triclinic Al3O5 (P1, no. 1)
functional: ML-r²SCAN
cohesive energy per atom: 6.16 eV atom⁻¹

cubic InTi4S8 (F-43m, no. 216)
functional: ML-r²SCAN
cohesive energy per atom: 4.87 eV atom⁻¹